Estimates, from a fitted model

ML-estimated high-frequency dielectric constant:
SbBr5 (antimony pentabromide) = 4.46
Ba3Y2Ti2Ge3O16 = 3.85
Al0.64In0.1235Sn0.0065Ga0.23N = 4.57
Rb3Y2O2F5 = 2.43
Ba8B6CN12 = 3.91
Sn0.5Pb0.5Se = 24.5
Bi(GdO2)3 = 4.59
Fe(SbSe2)2 = 12.9
CoGaO3 (Pnma) = 5.4
NaNbTiO5 = 4.29
Al0.78In0.22N = 4.55
KMg2AlF8 = 1.83
Li3ZnP3O10 = 2.48
CaSnAs2 = 11.5
Sr0.95Sm0.05Cl2 = 2.84
SrLa2ZnO5 (I4/mcm) = 4.23
Sr2Cd(ClO)2 = 3.51
Si3Sb4 = 16.6
Rb3SrI5 = 2.91
Mg2SO = 4.10
Gd2S4O11 = 3.11
DySbO4 (P2/c) = 3.86
RbNa2FeO3 = 3.14
AlTl5SnS6 = 7.1
Al0.6B0.4N = 4.18
Pb0.58Sn0.42Te = 39.2
Co2S3 (cobalt(III) sulfide) = 13.9
Br11NaTa2 = 4.11
Fe0.92Cu0.08Cr2S4 = 11.8
Bi0.41Gd0.59VO4 = 4.77
PrTePSe2 (R-3m) = 9.6
HgBr0.9Cl0.1 = 4.95